These calculated values have been blurred a little, so none is exact

crystal & space group & system & method & result \\
\hline
β-Ga2O3 & - & C in place of one O atom paired with Cl in place of one O atom & approximate HSE06 & binding energy (positive if they attract) (C_O(0) + Cl_O(+1) → C_O–Cl_O(+1)) -0.09 eV \\
baddeleyite (ZrO2) & - & Hf_Zr substitution beside a Ga atom occupying a Zr site & approximate HSE06 & equilibrium binding energy at the conduction band's bottom 0.03 eV \\
wurtzite GaN & P63mc & N at an interstitial site and substitutional Sn on the Ga site on neighbouring sites & approximate HSE06 & binding energy, neutral complex from neutral partners 0.98 eV \\
baddeleyite-type HfO2 & - & one Si atom in place of a host Hf atom and the Nb_Hf substitutional defect on neighbouring sites & approximate HSE06 & binding energy (positive if they attract) (Nb_Hf(0) + Si_Hf(0) → Nb_Hf–Si_Hf(0)) 0.08 eV \\